Formula; Space group; System; Method; Remark; Result
BaSrCeZrTe6; P-6m2; (20-21) surface; ML-r2SCAN+rVV10; -; VBM depth below vacuum 4.64 eV
CaCuYTe2Se; Cmcm; -; ML-DFT-r2SCAN; -; static εr 18.1
IrAsSe; P213; -; ML-DD-r2SCANH with spin-orbit coupling; -; predicted bandgap 1.83 eV
SnF4(001)/BaSnO3(110) interface; -; -; ML-r2SCAN+rVV10; this method failed a lab check; W_sep 1.08 J m-2
FeBe6; Cmcm; (110) surface; ML-DFT-r2SCAN; -; work function φ 4.71 eV
non-crystalline ZrO2-BaO-TiO2 (molar ratio 54:27:19); -; -; ML-r2SCAN with HSE06's shift; "a learned potential made the glass; this method failed a lab check"; predicted Tauc gap 4.72 eV
Rb2Ta2AlRhO6F6; I212121; T/K = 300; ML-DFT-r2SCAN; -; isotope-pure lattice thermal conductivity (LTC) 1.45 W m-1 K-1
non-crystalline HfO2-In2O3 (molar ratio 79.5:20.5); -; -; ML-r2SCAN+rVV10; a learned potential made the glass; Young's modulus E 133 GPa